Crystal, Symmetry, Functional, Remark, Result
Ti(10-10)/CuCrO2(11-20), -, ML-r2SCAN+rVV10 with HSE06 band edges, this method failed a lab check, electron barrier 1.49 eV
amorphous Al39La36Ti25 oxide, -, ML-r2SCAN+rVV10, a learned potential made the glass, Young's modulus 101 GPa
La2CoGe4Pd8Rh, R3, ML-r²SCAN, -, bulk modulus 134 GPa
MgPd2Au, I4/mmm, ML-r²SCAN, -, bulk modulus 141 GPa
SrF2(110) with a Rh(111) overlayer, -, ML-r2SCAN+rVV10 with HSE06 band edges, -, electron barrier 4.37 eV
orthorhombic TaAlSi, Fdd2, ML-r²SCAN, -, bulk modulus 169 GPa
1L PdSe2 in contact with Nb2CS2, -, ML-r2SCAN+rVV10, -, unrelaxed work of separation 0.31 J/m²
In19Pb62Se19 glass, -, ML-r2SCAN+rVV10, a learned potential made the glass, formation energy -0.17 eV/atom
orthorhombic Ga9Si3Ni4Rh8, Pnma, ML-r²SCAN, -, formation energy -0.61 eV per atom
hexagonal Y8Ge9RhAu3, P6/mmm, ML-r²SCAN, -, phonon-limited resistivity at 300 K 76 μΩ cm
Ca8AuGa2, C2/m, ML-r²SCAN, -, predicted band gap 0.00 eV
ZrO2 covered by Ti3Rh, -, ML-r²SCAN, a learned potential made the glass; this method failed a lab check, effective work function 3.76 eV